Estimates for ideal, clean interfaces

crystal	method	remark	work of separation [J/m2]
Pm-3m VTc(100) on Fm-3m BaS(100)	ML-r2SCAN+rVV10	this method failed a lab check: work of separation	1.5
P63/mmc Os(0001) on Pm-3n Nb3Sn(100)	ML-r2SCAN+rVV10	-	4.7
P4/nmm CuMnAs(001) on Cmc21 Ge2ON2(110)	ML-r2SCAN+rVV10	this method failed a lab check: work of separation	2.1
Ir (111)/TiSi-terminated Ti5Si3 (10−11)	ML-r2SCAN+rVV10	this method has passed no lab check, and failed one on pairs that react	5.17
orthorhombic AuSn4 (010)/tetragonal SnO2 (110) stack	ML-r2SCAN+rVV10	this method failed a lab check: work of separation	1.24
cubic Al (100)/hexagonal YB2 (11-20) stack	ML-r2SCAN+rVV10	-	2.35
hexagonal NbSe2 (0001)/tetragonal Ta2B (001) stack	ML-r2SCAN+rVV10	-	2.61
cubic C (111)/tetragonal CuAlS2 (101) stack	ML-r2SCAN+rVV10	-	0.9
P63/mmc Ta3AlC2(0001) on P4/mbm RbAlF4(001)	ML-r2SCAN+rVV10	this method failed a lab check: work of separation	0.4
hexagonal Re (0001)/cubic LuRh2 (110) stack	ML-r2SCAN+rVV10	-	4.38
cubic TbHg (100)/orthorhombic Sr2Sn (100) stack	ML-r2SCAN+rVV10	this method failed a lab check: work of separation	1.36
Pmmn CuTe(001) on R-3c LaAlO3(01-12)	ML-r2SCAN+rVV10	this method failed a lab check: work of separation	0.32
Pm-3m Ni3Si(110) on I4/m Nb5Se4(110)	ML-r2SCAN+rVV10	-	2.61
cubic TiRu (111)/cubic ZnS (111)A stack	ML-r2SCAN+rVV10	this method failed a lab check: work of separation	2.52
Cmcm ZrGe2(001) on I4/mmm TiAl3(001)	ML-r2SCAN+rVV10	-	2.96
cubic NdSe (100)/hexagonal PdTe (10-10) stack	ML-r2SCAN+rVV10	-	1.23